Within ML-HSE06, C vacancy in B4CO4 (I-4) (remark: further charges may be stable) is found to have a (+1/0) donor level above the valence band of 3.13 eV.
Si0.78125Ge0.21875/Si on In0.3125Ga0.6875P(001) was studied in ML-HSE06 + SOC (remark: this method failed a lab check), where its conduction-band edge of Si above that of Si0.78125Ge0.21875 equals -0.16 eV.